# Neural-network predictions for real and hypothetical materials (not calculations)

We ran ML-r²SCAN on NaTaTiGe$_{7}$O$_{18}$ (space group C2) and found that its electronic permittivity is 3.68.
When Rb3ZnB5O10 (space group P2_1/c) is calculated with ML-HSE, the electronic permittivity is 2.36.
We ran ML-r2SCANh on Cu$_{2}$YSiS$_{4}$ (space group P3$_{1}$21) and found that its electronic permittivity is 6.76.
When NiIn2GeO6 (space group P21/c) is calculated with ML-HSE06, on the structure from r2SCAN+U, the electronic permittivity is 4.34.